# Properties predicted by machine learning (not calculations)

ML-r2SCAN+rVV10 predicts that cubic SrPd₂ (111) grown on hexagonal LaGa₂ (0001) (remark: this method failed a lab check) has a work of interfacial separation of 2.49 J m⁻².
ML-r2SCAN+rVV10 gives Pnma PtSi(011) on Pnma ScAlO3(110) (remark: this method failed a lab check) a work of interfacial separation of 1.67 J m⁻².
ML-r2SCAN+rVV10 predicts that MAX-phase Zr₂InN (0001) grown on cubic zirconia (110) (remark: this method failed a lab check) has a work of interfacial separation of 2.25 J m⁻².
ML-r2SCAN+rVV10 predicts that monoclinic niobium ditelluride (20-1) grown on hexagonal magnesium boron nitride (10-10) (remark: this method failed a lab check) has a work of interfacial separation of 0.56 J m⁻².
ML-r2SCAN+rVV10 gives orthorhombic platinum silicide (100) grown on cubic yttrium monoselenide (100) (remark: this method failed a lab check) a work of interfacial separation of 2.10 J m⁻².
ML-r2SCAN+rVV10 gives P-4m2 HgCdTe2(100) [zincblende (110)] on Pnma YScO3(001) (remark: this method failed a lab check) a work of interfacial separation of 0.68 J m⁻².
ML-r2SCAN+rVV10 predicts that hexagonal palladium silicide (0001) grown on tetragonal Na₂HgO₂ (001) (remark: this method failed a lab check) has a work of interfacial separation of 1.10 J m⁻².
ML-r2SCAN+rVV10 gives cubic ceria (110) grown on pyrochlore lutetium stannate (110) (remark: this method failed a lab check) a work of interfacial separation of 1.73 J m⁻².
ML-r2SCAN+rVV10 gives bcc potassium (100) grown on tetragonal KInTe₂ (110) (remark: this method failed a lab check) a work of interfacial separation of 0.48 J m⁻².
ML-r2SCAN+rVV10 predicts that rhombohedral bismuth (01-15) grown on trirutile magnesium bismuthate (100) (remark: this method failed a lab check) has a work of interfacial separation of 1.93 J m⁻².
ML-r2SCAN+rVV10 gives trigonal lanthanum oxysulfide (01-11) grown on cubic cadmium sulfide (111)A (remark: this method failed a lab check) a work of interfacial separation of 0.80 J m⁻².
ML-r2SCAN+rVV10 gives monoclinic bismuth vanadate (010) grown on cubic rubidium sulfide (111) (remark: this method failed a lab check) a work of interfacial separation of 0.40 J m⁻².
ML-r2SCAN+rVV10 predicts that cubic carbon (111) grown on wurtz-stannite Cu₂CdSiSe₄ (010) (remark: this method failed a lab check) has a work of interfacial separation of 1.67 J m⁻².
ML-r2SCAN+rVV10 gives orthorhombic Ag₃Sn (100) grown on tetragonal zinc diphosphide (001) (remark: this method failed a lab check) a work of interfacial separation of 0.86 J m⁻².
ML-r2SCAN+rVV10 predicts that δ-NbN (100) grown on wurtz-stannite AgCd₂GaS₄ (110) (remark: this method failed a lab check) has a work of interfacial separation of 0.90 J m⁻².
ML-r2SCAN+rVV10 gives trigonal Ag₂BaS₂ (0001) grown on orthorhombic yttrium monosilicide (001) (remark: this method failed a lab check) a work of interfacial separation of 1.57 J m⁻².
ML-r2SCAN+rVV10 predicts that monoclinic ditellurium pentoxide (100) grown on hexagonal titanium monoselenide (10-10) (remark: this method failed a lab check) has a work of interfacial separation of 2.55 J m⁻².
ML-r2SCAN+rVV10 gives I4/mcm W5Si3(101) on Fd-3m MgRh2O4(100) (remark: this method failed a lab check) a work of interfacial separation of 4.71 J m⁻².
ML-r2SCAN+rVV10 predicts that tetragonal tin (100) grown on B2 TiRe (111) (remark: this method failed a lab check) has a work of interfacial separation of 3.58 J m⁻².
ML-r2SCAN+rVV10 predicts that cubic yttrium dodecaboride (110) grown on beryllium polonide (110) (F-43m) (remark: this method failed a lab check) has a work of interfacial separation of 1.47 J m⁻².
ML-r2SCAN+rVV10 predicts that A15 trichromium silicide (111) grown on half-Heusler ZrCoBi (110) (remark: this method failed a lab check) has a work of interfacial separation of 3.57 J m⁻².
ML-r2SCAN+rVV10 gives orthorhombic aluminum tantalate (010) grown on titanium disilicide (021) (Cmcm) (remark: this method failed a lab check) a work of interfacial separation of 1.04 J m⁻².
ML-r2SCAN+rVV10 predicts that C2/c BiVO4(010) on Im-3m Ta(110) (remark: this method failed a lab check) has a work of interfacial separation of 3.20 J m⁻².
ML-r2SCAN+rVV10 predicts that orthorhombic AlInN₂ (010) [wurtzite (10-10)] grown on rock-salt magnesium oxide (100) (remark: this method failed a lab check) has a work of interfacial separation of 0.88 J m⁻².